Values estimated by a neural network for possibly hypothetical materials (not first-principles results):

Q: What does ML-r²SCAN+rVV10 with HSE06 band edges give for a Co(10-10) contact to monolayer SnSe (remark: this method failed a lab check)?
A: The electron barrier is 0.52 eV.

Task: estimate the ML-r²SCAN+rVV10 with HSE06 band edges result for monolayer WSe2 on Ru(0001) (remark: this method failed a lab check).
Answer: electron barrier 0.84 eV

Task: estimate the ML-r²SCAN+rVV10 with HSE06 band edges result for an Al(110) contact to monolayer BiOBr (remark: this method failed a lab check).
Answer: electron barrier -0.51 eV

Q: What does ML-r²SCAN+rVV10 with HSE06 band edges give for a Bi(0001) contact to monolayer GeSe (remark: this method failed a lab check)?
A: The electron barrier is 0.96 eV.

Q: What does ML-r²SCAN+rVV10 with HSE06 band edges give for a TiN(100) contact to monolayer HfSe2 (remark: this method failed a lab check)?
A: The electron barrier is 0.14 eV.

Task: estimate the ML-r²SCAN+rVV10 with HSE06 band edges result for a Pd(111) contact to monolayer SnSe2 (remark: this method failed a lab check).
Answer: electron barrier 0.15 eV

Task: estimate the ML-r²SCAN+rVV10 with HSE06 band edges result for a Ca2N contact to monolayer GeS (remark: this method failed a lab check).
Answer: electron barrier 0.94 eV

Q: What does ML-r²SCAN+rVV10 with HSE06 band edges give for a Sb(0001) contact to monolayer Bi2Te3 (remark: this method failed a lab check)?
A: The electron barrier is -0.66 eV.

Task: estimate the ML-r²SCAN+rVV10 with HSE06 band edges result for a HfTe2 contact to monolayer h-BN (remark: this method failed a lab check).
Answer: electron barrier 3.75 eV

Q: What does ML-r²SCAN+rVV10 with HSE06 band edges give for a Pd(110) contact to monolayer arsenene (remark: this method failed a lab check)?
A: The electron barrier is 0.98 eV.

Q: What does ML-r²SCAN+rVV10 with HSE06 band edges give for a NbSe2 contact to monolayer MoS2 (remark: this method failed a lab check)?
A: The electron barrier is 1.42 eV.

Task: estimate the ML-r²SCAN+rVV10 with HSE06 band edges result for a Hf(0001) contact to monolayer ZrNCl (remark: this method failed a lab check).
Answer: electron barrier -0.25 eV

Task: estimate the ML-r²SCAN+rVV10 with HSE06 band edges result for a TaSe2 contact to monolayer SnO (remark: this method failed a lab check).
Answer: electron barrier 3.06 eV

Task: estimate the ML-r²SCAN+rVV10 with HSE06 band edges result for an Ag(111) contact to monolayer SnS2 (remark: this method failed a lab check).
Answer: electron barrier 0.14 eV

Q: What does ML-r²SCAN+rVV10 with HSE06 band edges give for a WSi2(110) contact to monolayer HfSe2 (remark: this method failed a lab check)?
A: The electron barrier is 0.24 eV.

Q: What does ML-r²SCAN+rVV10 with HSE06 band edges give for a graphite contact to monolayer SnS2 (remark: this method failed a lab check)?
A: The electron barrier is 0.25 eV.

Task: estimate the ML-r²SCAN+rVV10 with HSE06 band edges result for a Ti(0001) contact to monolayer PtTe2 (remark: this method failed a lab check).
Answer: electron barrier 1.06 eV

Task: estimate the ML-r²SCAN+rVV10 with HSE06 band edges result for a Zr(10-10) contact to monolayer WS2 (remark: this method failed a lab check).
Answer: electron barrier 0.75 eV

Q: What does ML-r²SCAN+rVV10 with HSE06 band edges give for a ZrN(100) contact to monolayer SnSe2 (remark: this method failed a lab check)?
A: The electron barrier is 0.00 eV.

Task: estimate the ML-r²SCAN+rVV10 with HSE06 band edges result for monolayer WSSe (Se side down) on Ru(10-10) (remark: this method failed a lab check).
Answer: electron barrier 1.00 eV

Q: What does ML-r²SCAN+rVV10 with HSE06 band edges give for a TiN(100) contact to monolayer GaSe (remark: this method failed a lab check)?
A: The electron barrier is 0.26 eV.

Task: estimate the ML-r²SCAN+rVV10 with HSE06 band edges result for a CoSi2(110) contact to monolayer ZrS3 (remark: this method failed a lab check).
Answer: electron barrier 0.15 eV

Task: estimate the ML-r²SCAN+rVV10 with HSE06 band edges result for a Pd(111) contact to monolayer α-In2Se3 (octahedral In down) (remark: this method failed a lab check).
Answer: electron barrier -0.20 eV

Q: What does ML-r²SCAN+rVV10 with HSE06 band edges give for an Ag(111) contact to monolayer ZrSe3 (remark: this method failed a lab check)?
A: The electron barrier is 0.32 eV.

Task: estimate the ML-r²SCAN+rVV10 with HSE06 band edges result for a graphite contact to monolayer ZrSe3 (remark: this method failed a lab check).
Answer: electron barrier 0.39 eV

Task: estimate the ML-r²SCAN+rVV10 with HSE06 band edges result for a Pd(110) contact to monolayer PdSe2 (remark: this method failed a lab check).
Answer: electron barrier 1.05 eV

Task: estimate the ML-r²SCAN+rVV10 with HSE06 band edges result for a NiSi2(111) contact to monolayer α-In2Se3 (octahedral In down) (remark: this method failed a lab check).
Answer: electron barrier -0.44 eV

Task: estimate the ML-r²SCAN+rVV10 with HSE06 band edges result for an Ag(100) contact to monolayer PbI2 (remark: this method failed a lab check).
Answer: electron barrier -0.25 eV

Task: estimate the ML-r²SCAN+rVV10 with HSE06 band edges result for a CoSi2(111) contact to monolayer MoS2 (remark: this method failed a lab check).
Answer: electron barrier 0.98 eV

Q: What does ML-r²SCAN+rVV10 with HSE06 band edges give for a Sc(10-10) contact to monolayer α-In2Se3 (octahedral In down) (remark: this method failed a lab check)?
A: The electron barrier is 0.06 eV.

Q: What does ML-r²SCAN+rVV10 with HSE06 band edges give for an IrTe2 contact to monolayer SnO (remark: this method failed a lab check)?
A: The electron barrier is 2.26 eV.

Task: estimate the ML-r²SCAN+rVV10 with HSE06 band edges result for a TiSe2 contact to monolayer Sb2Te3 (remark: this method failed a lab check).
Answer: electron barrier 0.55 eV